# room-temperature ML-estimated C12 for cubic BaSe0.85S0.15 (Fm-3m)
value = '22.7 GPa'
Re3P7 [Im-3m]'s room-temperature ML-estimated elastic constant C12 is 90 GPa.